Estimates for ideal, clean interfaces

| formula | functional | remark | ideal work of separation [J/m2] |
|---|---|---|---|
| hexagonal MgB2 (0001) on a cubic Ge (100) substrate | estimated r²SCAN+rVV10 | this method failed a lab check: work of separation | 2.4 |
| monoclinic Nb6C5 (021) on a cubic MgPd (110) substrate | estimated r²SCAN+rVV10 | - | 2.5 |